tetragonal CuSe₄SnVZn (I-4, no. 82), vacancy on the Sn sublattice, in the growth limit that most favours this defect
functional: ML-r2SCAN+rVV10 with HSE06 band edges
remark: further charges may be stable
formation energy with Fermi level in mid gap: 0.5 eV

monoclinic O₄SrZn₃ (Cm, no. 8), Te on the O site, in the growth limit that most favours this defect
functional: ML-r2SCAN with HSE06 band edges
remark: further charges may be stable
formation energy with Fermi level in mid gap: 0.9 eV

rhombohedral CoTiO₃ (cobalt metatitanate) (R32, no. 155), Co antisite on the O site, in the growth limit that most favours this defect
functional: ML-r2SCAN with HSE06 band edges
remark: further charges may be stable
formation energy with Fermi level in mid gap: 3.0 eV

rhombohedral LiMo₆Na₃Se₈ (R-3, no. 148), Y on the Na site
functional: an ML model of the study of a defect (r2SCAN, against HSE06's band edges)
remark: further charges may be stable
defect's formation energy in mid-gap, under the growth that favours it: 1.2 eV

AgHg2GaSe4 (P-3), Hg on Ga's site, in the growth that favours it most
functional: ML-r2SCAN with HSE06 band edges
remark: further charges may be stable
formation energy with Fermi level in mid gap: 0.6 eV

orthorhombic S₆ScTm₃ (F222, no. 22), vacancy on the Tm sublattice, in the growth limit that most favours this defect
functional: ML-r2SCAN with HSE06 band edges
remark: further charges may be stable
formation energy with Fermi level in mid gap: 2.2 eV

triclinic Cs₄KPS₅Se₁₄Zr₄ (P-1, no. 2), F on the S site, in the growth limit that most favours this defect
functional: ML-r2SCAN with HSE06 band edges
remark: further charges may be stable
formation energy with Fermi level in mid gap: 1.1 eV

monoclinic ZnB₂O₄ (zinc metaborate) (P2₁/c, no. 14), Al on the Zn site, in the growth limit that most favours this defect
functional: ML-r2SCAN+rVV10 with HSE06 band edges
remark: further charges may be stable
formation energy with Fermi level in mid gap: 0.3 eV

monoclinic GaGePSr₂ (P2₁/m, no. 11), Li on the Sr site, in the growth limit that most favours this defect
functional: ML-r2SCAN+rVV10 with HSE06 band edges
remark: further charges may be stable
formation energy with Fermi level in mid gap: 1.5 eV

orthorhombic Al₄O₇Sn (Pmn2₁, no. 31), F interstitial
functional: an ML model of the study of a defect (r2SCAN, against HSE06's band edges)
remark: further charges may be stable
defect's formation energy in mid-gap, under the growth that favours it: 1.3 eV

Ge3Si (P-4m2), interstitial H
functional: an ML model of the study of a defect (r2SCAN, against HSE06's band edges)
remark: further charges may be stable
defect's formation energy in mid-gap, under the growth that favours it: 2.1 eV

Mg2ReO4(TeO3) (P21), Cl on O's site, in the growth that favours it most
functional: ML-r2SCAN with HSE06 band edges
remark: further charges may be stable
formation energy with Fermi level in mid gap: 1.9 eV